Compound	Symmetry	System	Functional	Remark	Result
Be13BCl5F24	Cm	(22-1) facet	ML-r²SCAN	-	ionization potential 7.57 eV
In4GaAs5	I-4	-	ML-r²SCAN	-	high-frequency relative permittivity 13.1
Ni(001)/Al-ended 211 MAX-structured Ti2AlN(0001) interface	-	-	ML-r2SCAN+rVV10	this method failed a lab check	ideal work of separation 4.66 J/m^2
hexagonal Zr(0001)/InSe(0001) [P-6m2] interface	-	-	ML-r2SCAN+rVV10 with HSE06 band edges	this method failed a lab check	n-type barrier height 0.74 eV
GaSnSbO6	P21212	-	ML-r²SCAN	-	Tr(κL)/3 of the isotopically pure material at 300 K (BTE, r2SCAN functional) 14.7 W/(m·K)
Cs2Ag2USe4	C2/m	-	ML-r2SCAN+rVV10	-	effective mass of a hole (m*h) 1.79 m₀
α-FeSi2/Ge(110) interface	-	-	ML-r2SCAN with HSE06 band edges	this method failed a lab check	n-type barrier height 0.57 eV
Bi3MgO7	Pnma	-	ML-r²SCAN	-	estimated energy band gap 0.00 eV
NiCoF6	R-3	-	ML-r2SCAN+U	without LO-TO splitting	highest Γ-point phonon frequency 614 cm^-1
HfO2	Pca21	Nb on Hf's site	ML-HSE06	further charges may be stable	acceptor ionization energy (0/1-) 4.23 eV
Y8CS4F3	R-3m	-	ML-r²SCAN	-	bulk modulus K 90 GPa
Ru(0001)/SiC(11−20) (4H type) interface	-	-	ML-r2SCAN+rVV10 with HSE06 band edges	-	n-type barrier height 1.61 eV
HoVO4	I41/amd	(110) surface, from the bulk band edges	ML-r²SCAN	4f levels left out	ionization potential 8.25 eV
amorphous Ni71Al19Ge10 oxide	-	-	ML-r2SCAN+rVV10	a learned potential made the glass	Young's modulus 110 GPa
CaTiN2	I-42d	-	an ML model of an optimally tuned hybrid with spin-orbit coupling	-	estimated energy band gap 3.48 eV
La2ZnNiS5	Cmc21	-	ML-r2SCAN+rVV10	-	me* 1.78 m₀